# ML estimates for materials that may not exist (not first-principles results)

ML-r²SCAN run on Rb₃PO₄ (rubidium phosphate) [Pmn2₁, #31], (010) surface finished: valence band maximum below the vacuum level = 3.4 eV
ML-r²SCAN run on ScNiBN [P4/nmm, #129], (001) surface finished: surface energy per unit area = 1.5 J m-2
ML-r2SCAN+rVV10 with HSE06 band edges run on NdHg (110) contact on cubic C (110) (remark: this method failed a lab check; 4f levels left out) finished: ΦBn = 4.3 eV
ML-r2SCAN+U run on Mn₂IF₃ [Pc, #7] (remark: without LO-TO splitting) finished: ω_max(Γ) = 394 1/cm
ML-r2SCAN+rVV10 with HSE06 band edges run on ZrW₂ (111) contact on LaN (100) (remark: this method failed a lab check) finished: ΦBn = -0.4 eV
ML-r2SCAN+rVV10 run on Pm-3m VRh3(111) on P3121 Se(10-10) (remark: this method failed a lab check) finished: ideal work of separation (W_sep) = 3.1 J m-2
ML-r2SCAN+rVV10 run on Fm-3m Au(100) on I-42d AgGaS2(103) (remark: this method failed a lab check) finished: ideal work of separation (W_sep) = 1.3 J m-2
ML-r2SCAN with HSE06 band edges run on MgZn2O3 [Imm2], Al on Mg's site (remark: further charges may be stable) finished: trap level Et − Ev (+1/0) = 3.2 eV
ML-r²SCAN run on InC₂ [P2₁/m, #11], C_In + In_C antisite pair, charge: 0 finished: site-exchange energy for two neighboring atoms = 5.0 eV
ML-r²SCAN run on CaPbZn2F8 [I-4] finished: electron band mass = 1.2 m0
ML-HSE06 + SOC run on interface of GaAs with Si₀.₇₁₈₇₅Ge₀.₂₁₈₇₅Sn₀.₀₆₂₅, strained to Si (001) (remark: this method failed a lab check) finished: ΔEv (first layer relative to the second layer) = 0.0 eV
ML-HSE06 on a learned potential's paths run on Rb2IrAgH6 [P-3m1], H migration by the vacancy mechanism, charge: 1, path: the easiest finished: activation energy for migration = 0.6 eV
ML-r2SCAN+rVV10 run on Sn2Ge2PbS3 [P2/m] finished: predicted E_gap = 0.0 eV
ML-r²SCAN run on ScCaAu₄Sn₂ [R3̄m, #166] finished: ΔEf = -0.6 eV/atom
ML-r2SCAN+rVV10 run on CuH24C18N2O12 [P1] finished: valence-band hole effective mass = 18 m0
ML-r²SCAN run on LiCu₂SbOS₃ [Pnna, #52] finished: electronic contribution to the dielectric constant from r2SCAN = 8
ML-r2SCANh run on PbHf₁₅O₃₂ [P4̄m2, #115] finished: ΔEf = -3.7 eV/atom
ML-r2SCAN with HSE06 band edges run on Si (110) contacted by YCu₅ (remark: this method failed a lab check) finished: ΦBn = 0.4 eV
ML-r²SCAN run on CaSb₃As [I4mm, #107] finished: ωp = 5.2 eV
ML-HSE run on HfGe₂HF₉ [C2, #5] finished: predicted E_gap = 6.4 eV
ML-r²SCAN run on a-ZrO₂ with a PbHf metal gate (remark: a learned potential made the glass) finished: unrelaxed W_sep = 1.8 J m-2
ML-HSE run on Ni₃Zn₇F₂₀ [P2/m, #10] finished: predicted E_gap = 5.7 eV
ML-HSE06 + SOC run on interface of Ga₀.₃₁₂₅In₀.₆₈₇₅As with In₀.₁₂₅Al₀.₈₇₅As₀.₆₈₇₅Sb₀.₃₁₂₅, strained to In₀.₂₅Al₀.₇₅P (001) (remark: this method failed a lab check) finished: ΔEc (second layer relative to the first layer) = 0.4 eV
ML-r2SCAN with HSE06's shift run on non-crystalline La₀.₇₆Y₀.₂₄O₁.₅ (remark: a learned potential made the glass; this method failed a lab check) finished: predicted Tauc gap energy ET = 4.9 eV